Surrogate-model predictions

ML-r²SCAN run on MgO in Fm-3m, Fe migration by the interstitial mechanism, rock-salt, charge +3 finished: migration barrier = 0.94 eV
ML-HSE run on diamond-cubic germanium, Si(Ge)–Na(i) center finished: binding energy Eb for (Si(Ge)–Na(i))• formed from Si(Ge)× + Na(i)• (energy cost of separating the pair) = -0.01 eV
ML-r²SCAN run on 4H-silicon carbide, V(Si)-mediated Ru(Si) diffusion, 2+ charge state finished: migration barrier = 5.13 eV
estimated HSE run on wurtzite aluminum nitride in P63mc, O(N)–Te(N) center (remark: shallow levels aren't counted) finished: transition level ε(+2/+3) measured down from the CBM = 5.46 eV
ML-predicted HSE run on rutile (titanium dioxide), C(Ti)–V(Ti) center (remark: shallow levels aren't counted) finished: transition level ε(−4/0) measured from the VBM = 1.04 eV
estimated HSE run on α-tin monoxide in P4/nmm, Ba(Sn)–V(Sn) center finished: binding energy Eb for (Ba(Sn)–V(Sn))′ formed from Ba(Sn)× + V(Sn)′′ + h⁺ (energy cost of separating the pair) = 0.79 eV
estimated HSE run on wurtzite gallium nitride in P63mc, Re(Ga)–F(i) center (remark: shallow levels aren't counted) finished: transition level ε(0/+1) measured from the VBM = 1.97 eV
ML-predicted HSE run on α-quartz silica, N(O)–Nb(Si) center finished: binding energy Eb for (N(O)–Nb(Si))•• formed from N(O)• + Nb(Si)• (energy cost of separating the pair) = -1 eV
ML-predicted r²SCAN run on Cu2O in Pn-3m, W migration by the interstitial mechanism, cuprite, charge 0 finished: migration barrier = 1.03 eV
ML-predicted HSE run on 2H-tungsten diselenide, Cl(Se)–F(Se) center finished: binding energy Eb for (Cl(Se)–F(Se))• formed from Cl(Se)• + F(Se)× (energy cost of separating the pair) = 0.34 eV
ML-estimated HSE run on diamond cubic Si in Fd-3m, Pd on Si's site next to Pt on Si's site finished: binding energy Eb for (Pd(Si)–Pt(Si))× formed from Pd(Si)× + Pt(Si)× (energy cost of separating the pair) = 1.22 eV
ML-estimated HSE run on zinc-blende InP in F-43m, Cd on In's site next to interstitial vanadium (V, which isn't a vacancy) (remark: shallow levels aren't counted) finished: transition level ε(+1/+2) measured from the VBM = 0.7 eV
estimated HSE run on cubic diamond (carbon), C(i)–O(i) center finished: binding energy Eb for (C(i)–O(i))′ formed from C(i)′ + O(i)× (energy cost of separating the pair) = 3.78 eV
estimated HSE run on zinc-blende ZnS in F-43m, As(S)–Zr(Zn) center finished: binding energy Eb for (As(S)–Zr(Zn))• formed from As(S)′ + Zr(Zn)•• (energy cost of separating the pair) = 1.36 eV
estimated HSE run on bixbyite In2O3 in Ia-3, Be on In's site next to a vacancy of In finished: binding energy Eb for Fermi energy at mid-gap (energy cost of separating the pair) = 1.04 eV
estimated HSE run on baddeleyite (zirconium dioxide), Cu(Zr)–Ti(Zr) center finished: binding energy Eb for (Cu(Zr)–Ti(Zr))′′′ formed from Cu(Zr)′′′ + Ti(Zr)× (energy cost of separating the pair) = 0.41 eV